compound & functional & remark & formation energy [eV/atom] \\
\hline
a-Al$_{0.53}$Si$_{0.4}$B$_{0.07}$O$_{1.133}$N$_{0.378}$ & ML-r²SCAN+rVV10 & a learned potential made the glass & -2.52 \\